Output of a DFT surrogate

With ML-r2SCAN+rVV10, we obtain for LaIrSb2 (Cmmm) a minimum unscreened plasma frequency of 1.7 eV.

With ML-r²SCAN, we obtain for intermetallic WNiRu2 (P4/mmm, #123) a minimum unscreened plasma frequency of 5.1 eV.

Calculations on BaAu6Y2 (Immm) with ML-r2SCAN+rVV10 yield a minimum unscreened plasma frequency of 3.0 eV.

With ML-r²SCAN, we obtain for Mn16Y7LiB8C8 (Cm, #8) a minimum unscreened plasma frequency of 0.8 eV.

With ML-r2SCAN+rVV10, we obtain for La3UCl3 (lanthanum uranium chloride) (P2_1/m, #11) a minimum unscreened plasma frequency of 1.0 eV.

With ML-r²SCAN, we obtain for intermetallic NdMg2Sc2Au (P1, #1) a minimum unscreened plasma frequency of 1.7 eV.

Calculations on intermetallic HfScTiCu (I4/mmm, #139) with ML-r²SCAN yield a minimum unscreened plasma frequency of 2.2 eV.

Calculations on intermetallic Pt6Cu5Sn (Cmmm, #65) with ML-r²SCAN yield a minimum unscreened plasma frequency of 5.7 eV.

With ML-r²SCAN, we obtain for intermetallic Mo3MnPd4 (I4/mmm, #139) a minimum unscreened plasma frequency of 3.0 eV.

With ML-r²SCAN, we obtain for Zr5InNi2Ir3 (Cm) a minimum unscreened plasma frequency of 2.0 eV.

Calculations on Sc6GeNb3S2 (C2/m) with ML-r²SCAN yield a minimum unscreened plasma frequency of 1.8 eV.

Calculations on intermetallic Ag2Y2Ga (C2/m, #12) with ML-r²SCAN yield a minimum unscreened plasma frequency of 2.2 eV.